| Compound | Symmetry | Theory | Density ρ [g cm⁻³] |
|---|---|---|---|
| CFe<sub>6</sub> | C2/m, no. 12 | ML-r2SCAN | 7.57 |
| CaGe<sub>3</sub>Ru<sub>4</sub> | P4/mmm, no. 123 | ML-r2SCAN | 8.60 |